However they are worded, all statements below give machine-learned estimates of the named method's results, not calculations or measurements. Some random noise has been added.

In the ML-predicted r2SCAN+rVV10 description of rock salt-structured ZrC (001) coated with W (110), with 13.6 O atoms per square nanometre at the boundary (remark: this method has passed no lab check, and failed one on pairs that react), the work of adhesion (energy per area to part the interface into relaxed surfaces, leaving the impurity where the energy is lower) is about 1.16 J/m².
If you need the work of separation (relaxed, with the impurity staying on whichever surface gives the lower energy) for the Sb (0001)/TiSi2 (001) (C54 type) stack with O at an areal density of 7.3 nm^-2 between the layers (remark: not checked against measurements), ML-predicted r²SCAN gives 0.1 J/m².
Our ML-predicted r²SCAN estimate of the interfacial work of separation for the interface between Rh (001) and spinel-structured ZnGa2O4 (001) containing 2.9e14 N atoms per square centimetre (remark: not checked against measurements) is 0.8 J/m².
With the ML-predicted r2SCAN+rVV10 functional, the relaxed separation energy per unit area for Co (0001) on X1 oxyorthosilicate-structured La2SiO5 (100) with 13.3 atoms of H per square nanometre between them (remark: this method failed a lab check: a work of adhesion's change between two substrates) works out to about 0.62 J/m².
ML-predicted r²SCAN | the Ni (001)-on-Mg-terminated cubic perovskite-structured KMgF3 (001) interface carrying C at an areal density of 11.5 nm^-2 (remark: not checked against measurements) | relaxed work of separation | 0.3 J/m²
What does ML-predicted r²SCAN give for the relaxed work of separation (impurity left on the energetically preferred surface) of an interface holding Cl impurities at 6.5e14 cm⁻² between Cr (110) and α-MoB-structured WB (112) (remark: not checked against measurements)? 0.0 J/m².
In the ML-predicted r²SCAN description of the Ag (111)/rutile-structured IrO2 (100) stack with S impurities at 9.9e14 cm⁻² between the layers (remark: not checked against measurements), the interfacial work of separation (both surfaces relaxed, impurity retained by the one that binds it more strongly) is 0.3 J/m².
The table lists the ML-predicted r²SCAN work of adhesion (energy per area to part the interface into relaxed surfaces, leaving the impurity where the energy is lower) for the W (110)/rhombohedral perovskite-structured LaAlO3 (10-14) boundary decorated with H at 9.9 atoms per nm² (remark: not checked against measurements) as about 0.7 J/m².
In the ML-predicted r2SCAN+rVV10 description of the Sb (0001)/delafossite-structured PdCoO2 (01-12) junction incorporating O at 12.4 atoms per nm² (remark: this method has passed no lab check, and failed one on pairs that react), the relaxed film-substrate work of separation is about 1.1 J/m².
Applied to RuAl (110) bonded to tungsten carbide-structured MoC (10-10) with B at 0.83 monolayer coverage in between (remark: this method has passed no lab check, and failed one on pairs that react), ML-predicted r2SCAN+rVV10 gives the relaxed separation work (lower of the values for leaving the impurity on the film or on the substrate) as about 4.41 J/m².
Method: ML-predicted r2SCAN+rVV10; property: relaxed work of separation (cost per unit area of detaching the film, with the impurity on the more favourable face); structure: a film of Pt (001) on thortveitite-structured Y2Si2O7 (110) with Cl at a coverage of 0.90 ML at the interface (remark: this method failed a lab check: a work of adhesion's change between two substrates); value: about 0.53 J/m².
In the case of the Ag (111)/ZrO2 (-111) (baddeleyite type) junction incorporating 13.5 atoms of Cl per square nanometre (remark: not checked against measurements), the relaxed work of separation (impurity left on the energetically preferred surface) from ML-predicted r²SCAN is about 0.2 J/m².
For Ag (111) on scheelite-structured CaMoO4 (112) with 3.0 atoms/nm² of O trapped beneath the film (remark: not checked against measurements), the relaxed adhesion energy (work per area to split the interface, minimized over which surface keeps the impurity) expected from ML-predicted r²SCAN is 0.82 J/m².
Q: What is the ML-predicted r²SCAN work of separation (relaxed, with the impurity staying on whichever surface gives the lower energy) for an interface holding O at a dose of 4.1e14 cm^-2 between In (101) and rutile-structured RuO2 (110) (remark: not checked against measurements)? A: 1.81 J/m².
